Ba5I2O12 (space group Pnma)
functional: ML-HSE06 hybrid DFT
estimated band gap: 4.52 eV

K(BF₄)Xe₂ (space group #82)
functional: ML-r²SCAN and r²SCAN+rVV10
static dielectric constant: 4.67

Cd in Au at 600 K
functional: ML-r2SCAN meta-GGA
free energy of segregation to grain boundaries: -0.23 eV

glassy Si₀.₆₁Bi₀.₃₁Zr₀.₀₈O₁.₈₄₅
functional: ML-r²SCAN+rVV10
remark: a learned potential made the glass
Young's modulus: 59 GPa

Na₂HfI₄Cl₂ (space group #97)
functional: ML-r²SCAN+rVV10
shear modulus: 6.7 GPa

glassy Si₀.₃₇Al₀.₃₃Hf₀.₃O₁.₈₃₅
functional: ML-r²SCAN+rVV10
remark: a learned potential made the glass
density: 4.75 g/cm³

β-In0.25Ga1.75O3/β-Al0.5In0.5GaO3 on β-AlIn0.5Ga0.5O3(001)
functional: an ML model of a dielectric-dependent hybrid with spin–orbit coupling
remark: this method failed a lab check
electron barrier from the first layer into the second: 0.15 eV

AlRe on amorphous HfO2 with 2 O/nm² between them
functional: ML-r2SCAN meta-GGA
remark: a learned potential made the glass; this method failed a lab check
effective work function: 3.90 eV